According to an ML model of the study of adsorption in HSE06 (starting from r2SCAN's structures), a (01-12)-oriented surface of CoCu7Bi6P10 in R-3 has a ΔE_ads(COOH) at the HSE06 level of -0.65 eV. According to ML-DFT-r2SCAN, Ta4SiSeS3 in Pm has an estimated band gap of 0.00 eV. At the ML-DFT-HSE06 level, the (10-2) surface of TaS3 in P-1 (from the bulk band edges) shows an ionisation energy of 5.37 eV. According to ML-DFT-r2SCAN, Zn2TiSb3 in P4/mmm has an estimated band gap of 0.00 eV. According to an ML model of the study of a defect (r2SCAN, against HSE06's band edges), Al at the Zn position in Zn2V2O7 in C2/c (remark: further charges may be stable) has a mid-gap defect formation energy in the most favourable chemical-potential limit of -0.53 eV. At the ML-DFT-r2SCAN level, Ni2(PO4)F in C2/c shows a rigidity modulus of 64 GPa. According to ML-r2SCAN with HSE06 band edges, Be at the Al position in AlN in P6_3mc (at the allowed chemical potentials that minimize its formation energy) (remark: further charges may be stable) has a defect formation enthalpy with the Fermi energy at midgap of 1.05 eV. According to ML-DFT-r2SCAN, YPb3 on a 3C-SiC(100) substrate has an interfacial energy σ of 1.53 J/m^2. At the ML-DFT-PBEsol level, a (001)-oriented surface of Zr3S in Pnma shows a workfunction of 3.62 eV. At the ML-r2SCAN+rVV10 with HSE06 band edges level, Li at the Zn position in Cd3ZnSe4 in P-43m (at the allowed chemical potentials that minimize its formation energy) (remark: further charges may be stable) shows a defect formation enthalpy with the Fermi energy at midgap of 0.23 eV. According to ML-DFT-r2SCAN, Mn3Rh4Al in P4/mmm has a bulk elastic modulus of 190 GPa. At the ML-HSE06 + SOC level, Al0.25Ga0.75Sb/InP0.625Sb0.375 on InP(001) (remark: this method failed a lab check) shows a CBM of InP0.625Sb0.375 relative to Al0.25Ga0.75Sb of -0.65 eV. At the ML-DFT-r2SCAN level, Co5ZnPd4 in P4/mmm shows an estimated band gap of 0.00 eV. According to ML-r2SCAN+rVV10 with HSE06 band edges, P-6m2 WC(10-11) on P-421m BaSe3(101) (remark: this method failed a lab check) has an n-type SBH of 0.96 eV. At the ML-r2SCAN+rVV10 level, the (102) surface of InGa3P4 in I-42m shows a surface energy per unit area of 0.95 J/m^2. According to ML-r2SCAN+rVV10 with HSE06 band edges, a cubic CdTe(110)/orthorhombic SnSe2(100) junction has a VBM of CdTe relative to SnSe2 of 1.06 eV. At the ML-r2SCAN+rVV10 level, C3H3LaO6 in P63 shows an effective hole mass of 4.5 mₑ. At the ML-DFT-r2SCAN level, Ge5Pt6PbO24 in Cm shows an estimated band gap of 1.42 eV. At the ML-DFT-r2SCAN level, a (041)-oriented surface of Ti2PbB in Cmcm shows a DFT-r2SCAN adsorption energy of atomic sulfur of -2.99 eV. At the ML-r2SCAN+rVV10 level, a-TaBiLaSnOx (Ta:Bi:La:Sn = 44:28:17:11) (remark: a learned potential made the glass) shows a gravimetric density of 7.75 g/cm^3. At the ML-RPBE level, a (023)-oriented surface of Co6Ge5 in C2/m shows a RPBE adsorption energy of O of 0.10 eV. At the ML model of a dielectric-dependent hybrid + SOC level, the interface of β-Al1.25In0.5Ga0.25O3 with β-Ga2O3 grown on β-Al0.25In0.25Ga1.5O3(001) (remark: this method failed a lab check) shows a VBM of β-Al1.25In0.5Ga0.25O3 relative to β-Ga2O3 of -0.17 eV. At the ML-DFT-r2SCAN level, Ga7B3 in Im-3 shows a rigidity modulus of 34.6 GPa. According to ML-r2SCAN+rVV10 with HSE06 band edges, a vacant Ba site in BaCuScTe2O in Cmcm (remark: further charges may be stable) has a charge-state transition level (0/-) referenced to the VBM of 0.00 eV.